Estimated by a model fitted to DFT

According to ML-estimated r2SCAN+rVV10, an orthorhombic CaAg (010)/rhombohedral RbTbSe$_{2}$ (11$\bar{2}$0) stack (remark: this method failed a lab check: work of separation) has a work of separation of 0.9 J/m2.